These calculated values have been blurred a little, so none is exact

Compound & Space group & System & Theory & Remark & Result \\
\hline
MgO & Fm-3m & complex of a B atom occupying a Mg site and Na in place of one Mg atom & approximate HSE06 & - & binding energy (positive if they attract) (B_Mg(+1) + Na_Mg(0) → B_Mg–Na_Mg(+1)) 0.8 eV \\
ZrSiO4 & I41/amd & F on O's site next to F on O's site & approximate HSE06 & - & fixed-charge binding energy for F_O(+1) + F_O(+1) → F_O–F_O(+2) -0.35 eV \\
bixbyite In2O3 & - & Si substituting for In with Si on the In sublattice as its nearest neighbour & approximate HSE06 & - & energy lowering upon pairing, Si_In(+1) + Si_In(+1) → Si_In–Si_In(+2) 0.63 eV \\
beta-Si3N4 & P63/m & O substituting for N paired with P on the Si site & approximate HSE06 & the host may rearrange around O_N(0) & neutral complex dissociation energy 4.11 eV \\
wurtzite GaN & P63mc & phosphorus atom occupying a nitrogen site beside magnesium at a gallium site & approximate HSE06 & Mg_Ga–P_N can rearrange into a lower defect & fixed-charge binding energy for Mg_Ga(-1) + P_N(0) → Mg_Ga–P_N(-1) -0.74 eV \\
h-BN & P63/mmc & vacant nitrogen site beside boron substituting for nitrogen & approximate HSE06 & B_N–v_N(-2) has rearranged away from the named sites & reaction energy gain for B_N(-1) + v_N(-1) → B_N–v_N(-2) 0.81 eV \\
zinc-blende GaAs & - & Se_As substitution paired with a Si_Ga substitution & approximate HSE06 & - & binding energy (positive if they attract) (Se_As(+1) + Si_Ga(+1) → Se_As–Si_Ga(+2)) -0.91 eV \\
α-Al2O3 & - & C on O's site next to F on O's site & approximate HSE06 & - & binding energy (positive if they attract) (C_O(-2) + F_O(-1) → C_O–F_O(-3)) 1.23 eV \\
cubic Y2O3 & - & nearest-neighbor pair of the yttrium vacancy and silicon at an yttrium site & approximate HSE06 & Si_Y–v_Y(+2) can rearrange into a lower defect; the host may rearrange around Si_Y–v_Y(+2); a lower state of Si_Y–v_Y(+2) may be missing; the host may rearrange around v_Y(+2); a lower state of v_Y(+2) may be missing & binding energy at E_F = the host's own trapped hole's level 0.3 eV \\
zinc-blende CdTe & - & Cl replacing a Te atom beside Ag on the Cd site & approximate HSE06 & - & Fermi-level-dependent binding energy at the conduction band's bottom -0.04 eV \\
zinc-blende GaP & - & Zn on Ga's site next to a vacancy of P & approximate HSE06 & v_P can rearrange into a lower defect & binding energy, neutral complex from neutral partners 2.64 eV \\
2H-WSe2 & P63/mmc & nearest-neighbour pair of Ta on the W sublattice and O substituting for Se & approximate HSE06 & - & binding energy, neutral complex from neutral partners -0.49 eV \\
4H-SiC & P63mc & As substituting for Si paired with Ti replacing a Si atom & approximate HSE06 & - & fixed-charge binding energy (q = +1) -0.31 eV \\
HfO2 & Pca21 & N on O's site next to interstitial H & approximate HSE06 & - & binding energy at E_F = the conduction band's bottom -0.09 eV \\
rhombohedral LaAlO3 & R-3c & Mg on Al's site next to interstitial H & approximate HSE06 & - & charge-conserving binding energy for Mg_Al(+1) + H_i(+1) → Mg_Al–H_i(+2) 0.06 eV \\
diamond & - & substitutional N on the C site next to P at a site normally held by C & approximate HSE06 & - & stabilization energy of the pair in N_C(+1) + P_C(+1) → N_C–P_C(+2) -0.79 eV \\
monoclinic ZrO2 & P21/c & tantalum in place of one zirconium atom beside scandium on the zirconium site & approximate HSE06 & - & binding energy (positive if they attract) (Sc_Zr(0) + Ta_Zr(+1) → Sc_Zr–Ta_Zr(+1)) 0.2 eV \\
β-Ga2O3 & - & Be_Ga-Hf_Ga pair & approximate HSE06 & - & pair binding energy (Be_Ga(0) + Hf_Ga(+1) → Be_Ga–Hf_Ga(+1)) -0.27 eV \\
cuprite Cu2O & - & nearest-neighbour configuration of the Na_Cu substitutional defect and substitutional N on the O site & approximate HSE06 & - & energy lowering upon pairing, N_O(0) + Na_Cu(0) → N_O–Na_Cu(0) -0.36 eV \\
bixbyite Sc2O3 & - & nearest-neighbor pair of F on the O site and a F_O substitution & approximate HSE06 & - & E_B (neutral) 0.59 eV \\
diamond cubic Si & Fd-3m & Se on Si's site next to Sn on Si's site & approximate HSE06 & - & charge-neutral pair binding energy 0.29 eV \\
HfZrO4 & Pc & La occupying one Zr site and a single C atom replacing O on neighbouring sites, an ordered alloy & approximate HSE06 & - & binding energy of the neutral pair 3.27 eV \\
tetragonal SrTiO3 & I4/mcm & La on Sr's site next to Nb on Ti's site & approximate HSE06 & sensitive to the host's soft mode; the perfect host can distort, which the reference lacks & charge-neutral pair binding energy -0.35 eV \\
fluorite CaF2 & - & Na at a site normally held by Ca next to interstitial H & approximate HSE06 & - & fixed-charge binding energy for Na_Ca(-1) + H_i(-1) → Na_Ca–H_i(-2) -0.08 eV \\
InGaZnO4 & P2/m & F in place of one O atom paired with a F atom occupying an O site, an ordered alloy & approximate HSE06 & - & binding energy for E_F pinned at the conduction band's bottom -0.19 eV \\
quartz-type GeO2 & - & complex of phosphorus in place of one germanium atom and substitutional yttrium on the germanium sublattice & approximate HSE06 & Y_Ge can rearrange into a lower defect & binding energy in the neutral charge state 5.03 eV \\
alpha-quartz SiO2 & - & Zr_Si-O_i pair & approximate HSE06 & - & binding energy (positive if they attract) (Zr_Si(0) + O_i(+1) + h⁺ → Zr_Si–O_i(+2)) 1.73 eV \\
CuAu-I ordered InGaAs2 & P-4m2 & single As vacancy adjacent to an empty Ga lattice site, an ordered alloy & approximate HSE06 & v_Ga can rearrange into a lower defect & binding energy (positive if they attract) (v_As(+1) + v_Ga(-1) → v_As–v_Ga(0)) 1.8 eV \\
bulk 2H-WS2 & - & nearest-neighbour configuration of the Cl-on-S substitution and substitutional Re on the W site & approximate HSE06 & the donor level of Re_W is probably too deep & pair binding energy (Cl_S(+1) + Re_W(0) → Cl_S–Re_W(+1)) -0.14 eV \\
w-AlN & - & Zr at a site normally held by Al and one Zr atom in place of a host Al atom side by side & approximate HSE06 & - & binding energy associated with Zr_Al(0) + Zr_Al(0) → Zr_Al–Zr_Al(0) 1.49 eV \\
hafnon (HfSiO4) & - & one P atom in place of a host Si atom immediately neighbouring interstitial H & approximate HSE06 & - & neutral-state association energy 3.89 eV \\
wurtzite BeO & - & Li substituting for Be paired with a vacant Be site & approximate HSE06 & Li_Be–v_Be(+2) can rearrange into a lower defect; the host may rearrange around Li_Be–v_Be(+2); Li_Be–v_Be can rearrange into a lower defect & pair binding energy (Li_Be(+1) + v_Be(+1) → Li_Be–v_Be(+2)) 0.15 eV \\